# Neural-network predictions (not first-principles results)

ML-DFT (r2SCAN) run on Y4Pd3Ga (Pmm2) finished: interband ε2 (2 eV) = 13.5
ML-DFT (r2SCAN) run on ZnRh2O4 (I41/amd), neutral O vacancy finished: change of the net moment by a vacancy = -0.001 μB
ML-DFT (r2SCAN) run on tetragonal BaS2Zn (I-42d, #122) finished: cohesive energy = 3.98 eV/atom
ML-r2SCAN+rVV10 shifted to the HSE06 gap run on Tl3Y2PuS6 (C2/m) finished: refractive index at 589 nm = 2.58
ML-r2SCAN and PBEsol+U run on rhombohedral H4HgP3S6Te (R3, #146) finished: strongest infrared line's intensity = 2359 km/mol
ML-r2SCAN shifted to the HSE06 gap run on monoclinic gadolinium metaborate (C2, #5) finished: Abbe number = 86
ML-DFT (r2SCAN) run on Rb3ScTi2BO8 (C2/m), at 300 K finished: median lifetime (heat carriers) = 6.7 ps
ML-DFT (r2SCAN) run on Yb3Ta6Cr6B19 (Cmmm) finished: least unscreened plasma energy over polarisations = 1.31 eV
ML-r2SCAN+U run on tetragonal BaCs2O7U2 (I4/mmm, #139) finished: predicted least direct gap = 2.46 eV
ML-DFT (r2SCAN) run on trigonal Al3Ge2O14SbSr3 (P321, #150), evaluated at temperature T = 300 K finished: median lifetime (heat carriers) = 5.6 ps
ML-DFT (r2SCAN) run on orthorhombic AgGa7Zn5 (Imm2, #44) finished: resistivity times mean free path along best axis = 11.1 ×10⁻¹⁶ Ω m²
ML-r2SCAN+rVV10 run on Ti(0001)/Gd3BiO3(100) interface finished: interface dipole = 1.94 eV